A fitted model's guesses (not first-principles results):

rhombohedral TlYSe2 (R-3m)
functional: ML-r2SCAN+rVV10
effective mass of holes in the c direction: 0.159 m0